Formula  Symmetry  Theory  Remark  Predicted band gap [eV]
orthorhombic CaDyScSe4  Pnma  ML-HSE  4f levels left out  1.87
monoclinic K3Sc2NpSe6  C2/m  ML-HSE  -  1.76
Sr2P2S6·10H2O  P-1  ML-HSE  -  4.75
AlAgP2Se6  P-3  ML-GW (G0W0 from r²SCAN)  -  2.43
GdBi3O6  C2  ML-HSE  -  3.16
monoclinic Cu(VO)2(PO4)2  P2_1/c  ML-HSE  -  2.91
orthorhombic Sr2NiSn3  Fmmm  ML-HSE  -  0.00
rhombohedral InAl4Sb4As  R3m  ML-HSE06 with spin-orbit coupling  -  1.09
Cs2Pd4U6S17  P4/mnc  ML-HSE  -  1.35
triclinic SrCa3Pr2Sb2O12  P1  ML-DD-r²SCANH with spin-orbit coupling  4f levels left out  6.80
tetragonal AuGaGeTe4  I-4  ML-HSE  -  0.86
hexagonal MgNb3S6  P6_322  ML-HSE  -  0.00
C28H30O2S2  P-1  ML-HSE  -  3.03
monoclinic Al2O2(O2)  C2/m  an ML model of an optimally tuned hybrid with spin-orbit coupling  -  8.20
triclinic In4Cu3Si5Sn2Te8  P1  ML-HSE  -  0.08
monoclinic CsBe2Br5  C2  ML-HSE  -  6.14
tetragonal KNa2BP2  I4/mmm  ML-GW (G0W0 from r²SCAN)  -  3.34
orthorhombic UGe7V8O32  Fmm2  ML-HSE  -  2.15
rhombohedral Co3Cu4Ni2Te12  R3  ML-HSE  -  0.00
monoclinic Cs21B13SbP14  C2/m  ML-HSE  -  1.40
monoclinic CaY2PdO6  P2_1/c  ML-HSE  -  3.55
tetragonal Ba6MgPd2W3O18  I4/mmm  ML-HSE  -  2.32
tetragonal Hg2SnGeAs4  P4/mnc  ML-HSEsol  -  0.00
monoclinic C4H12N6O4Ti2  C2/c  ML-HSE  -  3.64
trigonal CeP2O6F2  P-3m1  ML-HSE  -  2.97
monoclinic CsBi2VO6  Cc  ML-evGW0  -  4.82
orthorhombic Mg4Zn16Te5Se15  Pbcm  ML-HSE  -  2.15
monoclinic Na4ZnO3  Cc  ML-DD-r²SCANH with spin-orbit coupling  -  4.56
monoclinic Ca2PbTeO6  C2/m  ML-HSE  -  3.57
Th8H10N2O7S  P-1  ML-HSE  -  3.73
orthorhombic PrS2O5  Pnma  ML-HSE  4f levels left out  4.55
tetragonal Ca3Mn2V3O12  I4_1/a  ML-HSE  -  2.18